# Surrogate-model predictions (not simulated directly)

When Ba₂Ga₄GeSb₃ (space group P-4m2) is calculated with ML-r2SCAN+rVV10, the estimated band gap is 0.00 eV. When Mg₃Ga₂NiBr₂O₆ (space group R-3) is calculated with ML-r2SCAN meta-GGA, the electron band mass is 1.00 m₀. When F_O in GeO₂ (space group P4₂/mnm) is calculated with ML-r2SCAN with HSE06 band edges (remark: further charges may be stable), the donor level (1+/0) above E_v is 3.73 eV. When Ba2Nb3Zn4Ga3O18 (space group P-1) is calculated with ML-r2SCAN meta-GGA (remark: without LO-TO splitting), the highest optical phonon frequency at Γ is 856 cm^-1. When Cu and Ni on each other's sites in CuNi2PbC8N8 (space group P-1) (charge: 0) is calculated with ML-r2SCAN meta-GGA, the E_f (close antisite pair) is 0.59 eV. We ran ML-r2SCAN meta-GGA on Ti₄Nb₃Ga (space group P4/mmm) and found that its ΔE_f is -0.11 eV per atom. When Ca₄La₂Mg₁₈Zn₃ (0 1 0) (space group Pmm2) is calculated with ML-r2SCAN meta-GGA, the *CH₃ adsorption energy ΔE from r2SCAN is 0.02 eV. When AsH4CdCl3 (space group P1) is calculated with ML-HSE06 hybrid DFT, the estimated band gap is 4.80 eV. When Ta₂O₅–La₂O₃–SiO₂ glass (75.7 mol% Ta₂O₅, 11.2 mol% La₂O₃, 13.1 mol% SiO₂) is calculated with ML-r2SCAN+rVV10 (remark: a learned potential made the glass), the mass density ρ_m is 7.09 g/cc. We ran ML-r2SCAN meta-GGA on Pb2OI2 (space group C2/m) and found that its ion-clamped dielectric constant (r²SCAN) is 5.96. When FeCuZn₄ (1 1 0) (space group Cmmm) is calculated with ML-RPBE, the energy of nitrogen adsorption with the revised Perdew–Burke–Ernzerhof (RPBE) functional is 0.59 eV. We ran ML-r2SCAN meta-GGA on Sr₂Pd(SeO₃)₄ (space group P2₁/c) and found that its electron band mass is 13.5 m₀. We ran ML-r2SCAN+rVV10 with HSE06 band edges on orthorhombic Ca₂SnO₄(101) on columbite-type CaNb₂O₆(010) and found that its valence-band offset (Ca₂SnO₄ minus CaNb₂O₆) is 0.62 eV. We ran ML-r2SCAN+D3 on Ge₅Sb₁₆Te₆₁Se₁₈ glass (at.%) (remark: a learned potential made the glass) and found that its estimated electronic gap not counting tail states is 0.95 eV. We ran ML-r2SCAN meta-GGA on Ag5As2Pd5O2 (space group Amm2) and found that its estimated band gap is 0.00 eV. We ran ML-r2SCAN+rVV10 on bilayer TaIrSe4 (remark: this method failed a lab check) and found that its work of adhesion (W_ad) is 0.340 J/m2. We ran ML-r2SCAN meta-GGA on Nb₃Al₂ (2 1 0) (space group P4/mbm) and found that its surface energy per unit area is 2.52 J/m2. When the (10-11) surface of Fe8CoP (space group P63/mmc) is calculated with ML-r2SCAN+rVV10, the work function Φ is 4.24 eV. We ran ML-r2SCAN meta-GGA on amorphous Si70La26Ti4 oxynitride with 40% N (remark: a learned potential made the glass) and found that its energy of formation per atom is -2.36 eV per atom. We ran ML-DD-RSH-CAM with spin-orbit coupling on CaPa₂CO₄ (space group R-3m) and found that its estimated band gap is 2.24 eV. We ran ML-r2SCAN+rVV10 on Pb₄PuTe₅ (1 1 2) (space group I4/mmm) and found that its surface energy per unit area is 0.42 J/m2. When Ga₂Ag₄Te₇ (space group C2/m) is calculated with ML-r2SCAN+rVV10, the rigidity modulus is 10.1 GPa. We ran ML-r2SCAN meta-GGA on the IrSi/6H-SiC(0001) contact and found that its interfacial energy is 1.58 J/m2. We ran ML-r2SCAN meta-GGA on Hf4ZnC3 (space group P63/mmc) and found that its ΔE_f is -0.86 eV per atom. When Zr₆C₉₄ glass (at.%, 3.299 g/cc) is calculated with ML-r2SCAN+rVV10 (remark: a learned potential made the glass), the Young's modulus E is 676 GPa. When the (110) surface of GdFeO3 (space group Pnma) is calculated with ML-r2SCAN meta-GGA, the surface energy per unit area is 1.42 J/m2. We ran ML-r2SCAN+rVV10 on amorphous Si32O29H39 at 3.210 g/cm³ (remark: a learned potential made the glass) and found that its Young's modulus E is 272 GPa. When InF₃ (space group R-3) is calculated with ML-r2SCAN+rVV10, the electron band mass is 0.53 m₀. We ran ML-r2SCAN meta-GGA on Pt5S4 (space group I-42m) and found that its estimated band gap is 0.00 eV. We ran ML-r2SCAN meta-GGA on amorphous Si66Ta27Ti7 oxynitride with 6% N (remark: a learned potential made the glass) and found that its energy of formation per atom is -2.79 eV per atom. We ran ML-r2SCAN+U and HSE06 on Sr₂MnFeO₅ (space group Pnma) and found that its optical dielectric constant is 4.22. When BeSiN₂ (space group P-4m2) is calculated with ML-r2SCAN meta-GGA, the ion-clamped dielectric constant (r²SCAN) is 4.36.